Estimated by a model fitted to DFT

## P42/mnm MoO2(101) on P63/mmc NiAs(10-10)
ML-predicted r2SCAN+rVV10 results
ideal work of separation: 1.48 J/m²